Sr2MgAg4Zn3 (space group P-4m2); ML-r2SCAN; plasmonic quality −ε1/ε2 at 633 nm 1.88
LaRh2GaSi (space group P4/nmm); ML-r2SCAN; plasmonic quality −ε1/ε2 at 633 nm 0.08
La3TiIn12 (space group P4/mmm); ML-r2SCAN; plasmonic quality −ε1/ε2 at 633 nm 0.63
VMo4Pt4 (space group P2/m); ML-r2SCAN; plasmonic quality −ε1/ε2 at 633 nm 0.12
In2UTe4 (space group P4mm); ML-r2SCAN; plasmonic quality −ε1/ε2 at 633 nm 0.01
YCo4P2 (space group P42/mnm); ML-r2SCAN; plasmonic quality −ε1/ε2 at 633 nm 0.09
CaAu2SnGe (space group P4/nmm); ML-r2SCAN; plasmonic quality −ε1/ε2 at 633 nm 0.13
Ca2YMn6 (space group C2/m); ML-r2SCAN; plasmonic quality −ε1/ε2 at 633 nm 0.19
Ir2Zn5Ga (space group P-6); ML-r2SCAN; plasmonic quality −ε1/ε2 at 633 nm 0.26
Co3Au2Al2 (space group C2/m); ML-r2SCAN; plasmonic quality −ε1/ε2 at 633 nm 0.23
LiTaCrIn3Se6 (space group P63/mcm); ML-r²SCAN+rVV10; plasmonic quality −ε1/ε2 at 633 nm 0.02
Cu4ZnRh (space group I422); ML-r2SCAN; plasmonic quality −ε1/ε2 at 633 nm 0.41
Sc5Ni4Au (space group P4/mmm); ML-r2SCAN; plasmonic quality −ε1/ε2 at 633 nm 0.20
Nd3Ag2Ge (space group P-3m1); ML-r2SCAN; plasmonic quality −ε1/ε2 at 633 nm 0.05
PdCuPtGa (space group P4mm); ML-r2SCAN; plasmonic quality −ε1/ε2 at 633 nm 0.47
La3MgPt (space group C2/m); ML-r2SCAN; plasmonic quality −ε1/ε2 at 633 nm 0.51
Au2Zr2Ni (space group I4/mmm); ML-r2SCAN; plasmonic quality −ε1/ε2 at 633 nm 0.00
SrMgNiPd (space group F-43m); ML-r2SCAN; plasmonic quality −ε1/ε2 at 633 nm 0.61
Hf5Zr3TaTiN11 (space group C2); ML-r2SCAN; plasmonic quality −ε1/ε2 at 633 nm 3.60
Na3La12ZrGa4Pd8 (space group P3m1); ML-r2SCAN; plasmonic quality −ε1/ε2 at 633 nm 0.26
Y4Ni3Au (space group Pmm2); ML-r2SCAN; plasmonic quality −ε1/ε2 at 633 nm 0.23
CoRh2GaB (space group P4/mmm); ML-r2SCAN; plasmonic quality −ε1/ε2 at 633 nm 0.03
Mn4Al2CN (space group R-3m); ML-r2SCAN; plasmonic quality −ε1/ε2 at 633 nm 0.01
Mg2Cu11 (space group Pm-3); ML-r2SCAN; plasmonic quality −ε1/ε2 at 633 nm 1.45